Calculated results with some random noise added

{"formula": "θ-Al2O3", "case": "migration of the Sc_Al–V_Al pair, q = -3", "xc": "approximate r2SCAN", "ΔE_m ([0 1 0] direction) [eV]": 2.44}
{"formula": "MgO", "sg": "Fm-3m", "case": "vacancy of Mg next to interstitial H", "xc": "approximate HSE06", "complex binding energy for E_F at midgap (> 0 is attractive) [eV]": 2.68}
{"formula": "4H-SiC", "case": "boron-vacancy pair (B_C–V_Si)", "xc": "approximate HSE06", "remark": "B_C–v_Si(-2) can rearrange into a lower defect; B_C–v_Si can rearrange into a lower defect", "(−3/−2) thermodynamic transition level below the conduction band edge [eV]": 0.43}
{"formula": "baddeleyite-type HfO2", "case": "silicon-yttrium pair (Si_Hf–Y_Hf)", "xc": "approximate HSE06", "remark": "some electrons of Si_Hf–Y_Hf(-2) may be the host's own", "complex binding energy for (Si_Hf-Y_Hf) (q = -2) from Si_Hf (q = -1) + Y_Hf (q = -1) (> 0 is attractive) [eV]": 0.23}
{"formula": "GaAs", "case": "arsenic-tin pair (As_Ga–Sn_Ga)", "xc": "approximate HSE06", "complex binding energy for (As_Ga-Sn_Ga) (q = 0) from As_Ga (q = 0) + Sn_Ga (q = +1) + e⁻ (> 0 is attractive) [eV]": -0.3}
{"formula": "AlN", "case": "oxygen-hydrogen pair (O_N–H_i)", "xc": "approximate HSE06", "complex binding energy for (O_N-H_i) (q = +2) from O_N (q = +1) + H_i (q = +1) (> 0 is attractive) [eV]": -0.38}
{"formula": "Y2O3", "sg": "Ia-3", "case": "Mo migration by the interstitial mechanism, bixbyite, charge +2, unpaired electrons: 2", "xc": "approximate r2SCAN", "remark": "If the spin changes on the way, to 4 unpaired electrons, the barrier in r2SCAN could be as low as 2.21 eV; If the spin changes on the way, to 4 unpaired electrons, the barrier in HSE06 could be as low as 2.28 eV", "3D migration barrier [eV]": 2.98}
{"formula": "h-BN", "sg": "P63/mmc", "case": "Mg on B's site next to Mg on B's site", "xc": "approximate HSE06", "remark": "Mg_B–Mg_B can rearrange into a lower defect", "complex binding energy for E_F at the CBM (> 0 is attractive) [eV]": 0.18}